Estimates for ideal, clean interfaces

We ran estimated r2SCAN+rVV10 on an orthorhombic Ag3Sn(100)/cubic LuRh2(111) stack and found that its work per unit area to separate the interface into two free surfaces is 2.95 J/m^2. We ran estimated r2SCAN+rVV10 on Fm-3m Ac(111) on Fm-3m Pt(100) and found that its work per unit area to separate the interface into two free surfaces is 4.55 J/m^2. When ZrSiO4(101) (zircon structure) with a W(110) overlayer is calculated with estimated r2SCAN+rVV10 (remark: this method failed a lab check: a work of adhesion's change between two substrates), the reversible work per unit area to separate the interface into two free surfaces is 1.66 J/m^2. When a hexagonal PbI2(0001) [4H polytype]/rhombohedral Ba3Nb2O8(0001) stack is calculated with estimated r2SCAN+rVV10, the work per unit area to separate the interface into two free surfaces is 0.22 J/m^2. When Pm-3n V3Sb(110) on P3121 GeO2(01-11) is calculated with estimated r2SCAN+rVV10 (remark: this method failed a lab check: work of separation), the work per unit area to separate the interface into two free surfaces is 3.75 J/m^2. We ran estimated r2SCAN+rVV10 on Fd-3m LiZn(110) on I4/mcm RbN3(001) (remark: this method failed a lab check: work of separation) and found that its work per unit area to separate the interface into two free surfaces is 0.69 J/m^2. When a hexagonal Co(0001)/rhombohedral ZnSnF6(11-20) stack is calculated with estimated r2SCAN+rVV10 (remark: this method failed a lab check: work of separation), the work per unit area to separate the interface into two free surfaces is 0.87 J/m^2. We ran estimated r2SCAN+rVV10 on YB6(111) (calcium hexaboride structure) with a Zr(0001) overlayer (remark: this method has passed no lab check, and failed one on pairs that react) and found that its reversible work per unit area to separate the interface into two free surfaces is 3.3 J/m^2. When Pm-3m Ca3BiN(110) on Fm-3m BaSe(100) is calculated with estimated r2SCAN+rVV10, the work per unit area to separate the interface into two free surfaces is 0.54 J/m^2. When a fluorite CaF2(110)/orthorhombic perovskite NaMgF3(001) stack is calculated with estimated r2SCAN+rVV10, the work per unit area to separate the interface into two free surfaces is 0.75 J/m^2. We ran estimated r2SCAN+rVV10 on a tetragonal WSi2(110)/C15 ZrW2(100) stack and found that its work per unit area to separate the interface into two free surfaces is 4.61 J/m^2. When Pbcn CaNb2O6(100) on C2/c BiO2(100) is calculated with estimated r2SCAN+rVV10, the work per unit area to separate the interface into two free surfaces is 2.27 J/m^2. We ran estimated r2SCAN+rVV10 on an orthorhombic HfTe5(010)/cubic CdF2(111) stack (remark: this method failed a lab check: work of separation) and found that its work per unit area to separate the interface into two free surfaces is 0.29 J/m^2. When a L21 Co2MnAl(111)/orthorhombic Sr2Ge(100) stack is calculated with estimated r2SCAN+rVV10 (remark: this method failed a lab check: work of separation), the work per unit area to separate the interface into two free surfaces is 1.87 J/m^2. When a trigonal AgScSe2(10-10)/cubic K2O(111) stack is calculated with estimated r2SCAN+rVV10, the work per unit area to separate the interface into two free surfaces is 0.42 J/m^2. We ran estimated r2SCAN+rVV10 on an antiperovskite K3OI(110)/orthorhombic PbO(100) stack and found that its work per unit area to separate the interface into two free surfaces is 0.25 J/m^2.